Properties predicted by machine learning for materials that may not exist (not calculations):

## ScAs on ZnSe(001)
ML-r²SCAN results
interface energy: 0.00 J/m²

## Gd3Al4BiSe8 (I-42d)
ML-r2SCAN+rVV10 results
formation energy: -1.26 eV/atom

## InAs0.25P0.75/In0.8125Ga0.1875Sb0.5P0.5 on InP(001)
ML-HSE06 + spin-orbit coupling results
remark: this method failed a lab check
electron barrier from the first layer into the second: 0.23 eV

## Ca2GeSe3 (Immm)
ML-r²SCAN results
hole mass: 0.44 m_e

## Zr₂HN (P4/mmm)
ML-r²SCAN results
resistivity at 300 K: 21.5 μΩ cm

## amorphous As–Te–S (25 at.% As, 35 at.% Te and 40 at.% S)
ML-r2SCAN+rVV10 results
remark: a learned potential made the glass
Young's modulus: 16.7 GPa

## TiO(20-1)/SnWO₄(110) interface
ML-r2SCAN+rVV10 results
remark: this method failed a lab check
work of separation: 2.09 J/m²

## Pt₃Sn(111) bonded to MgGa₂O₄(001)
ML-r2SCAN+rVV10 with HSE06 band edges results
electron barrier: 2.04 eV

## amorphous titanium hafnium tellurium oxide (Ti₀.₄₇Hf₀.₃₅Te₀.₁₈O₂)
ML-r2SCAN+rVV10 results
remark: a learned potential made the glass
formation energy: -3.06 eV/atom

## Li6Y2Nb3Ag3SeS14 (Pmm2)
ML-GW (G₀W₀@r2SCAN) results
predicted band gap: 2.05 eV

## Co₃P₄O₆F₆ (R3)
ML-r2SCAN+U results
remark: without LO-TO splitting
highest zone-center phonon: 1141 cm-1

## crystalline VWC2 on amorphous Al2O3
ML-r²SCAN results
remark: a learned potential made the glass; this method failed a lab check
effective work function: 4.27 eV

## Fm-3m Ir2P(100) on Fm-3m HfO2(110)
ML-r2SCAN+rVV10 results
remark: this method failed a lab check
work of separation: 2.26 J/m²

## Ga₈GeAs₆Te (F-43m)
ML-GGA-PBEsol results
formation energy: -0.26 eV/atom

## Zr5Sc3 (P63/mcm)
ML-r2SCAN+rVV10 results
formation energy: 0.03 eV/atom

## Ca₂Ti₃Nb₄O₁₈ (P2₁/c), neutral oxygen vacancy, μ_O at the O-rich limit
ML-r2SCAN+U results
formation energy: 4.96 eV